Estimated by a model fitted to DFT

Task: estimate the ML-predicted r2SCAN+rVV10 result for Cu2HgSiSe4(010) on Ag2ZnSiS4(010).
Answer: work of separation W_sep 0.73 J m⁻²

Task: estimate the ML-predicted r2SCAN+rVV10 result for Na(110) on a PbWO4(001) (scheelite structure) substrate (remark: this method failed a lab check: a work of adhesion's change between two substrates).
Answer: work of separation W_sep 0.8 J m⁻²

Q: What does ML-predicted r2SCAN+rVV10 give for PrHg(110) on RuSb2(110) (remark: this method failed a lab check: work of separation)?
A: The work of separation W_sep is 1.77 J m⁻².

Task: estimate the ML-predicted r2SCAN+rVV10 result for SmRh(110) on LaSn3(100).
Answer: work of separation W_sep 2.16 J m⁻²

Q: What does ML-predicted r2SCAN+rVV10 give for TiH2(101) on TbNiSb(110) (remark: this method failed a lab check: work of separation)?
A: The work of separation W_sep is 1.81 J m⁻².

Task: estimate the ML-predicted r2SCAN+rVV10 result for HfRu(110) on TiW(111) [bcc (111)].
Answer: work of separation W_sep 4.03 J m⁻²

Task: estimate the ML-predicted r2SCAN+rVV10 result for In(110) on Ti3InN(100).
Answer: work of separation W_sep 2.14 J m⁻²

Q: What does ML-predicted r2SCAN+rVV10 give for Ti3InN(111) on Co2MnSi(111)?
A: The work of separation W_sep is 4.33 J m⁻².

Q: What does ML-predicted r2SCAN+rVV10 give for ZrB2(0001) on Pr2O2S(0001) (remark: this method failed a lab check: work of separation)?
A: The work of separation W_sep is 1.86 J m⁻².

Task: estimate the ML-predicted r2SCAN+rVV10 result for Ta4AlC3(0001) on La4Ti3O12(01-12) (remark: this method failed a lab check: work of separation).
Answer: work of separation W_sep 1.5 J m⁻²

Q: What does ML-predicted r2SCAN+rVV10 give for InI(010) on ZnO2H2(001)?
A: The work of separation W_sep is 0.65 J m⁻².

Task: estimate the ML-predicted r2SCAN+rVV10 result for TaNi3(001) on SrN6(113) (remark: this method failed a lab check: work of separation).
Answer: work of separation W_sep 0.92 J m⁻²

Q: What does ML-predicted r2SCAN+rVV10 give for ZrN(100) on PtS2(0001) (remark: this method failed a lab check: work of separation)?
A: The work of separation W_sep is 1.82 J m⁻².

Task: estimate the ML-predicted r2SCAN+rVV10 result for Sb2Te(0001) on SrAgP(10-12) (remark: this method failed a lab check: work of separation).
Answer: work of separation W_sep 0.72 J m⁻²

Task: estimate the ML-predicted r2SCAN+rVV10 result for Pnma Ru2Si(100) on R-3m KSmS2(0001) (remark: this method failed a lab check: work of separation).
Answer: work of separation W_sep 0.87 J m⁻²

Q: What does ML-predicted r2SCAN+rVV10 give for NdCd(110) on rhombohedral LaAlO3(10-14) (remark: this method failed a lab check: work of separation)?
A: The work of separation W_sep is 1.78 J m⁻².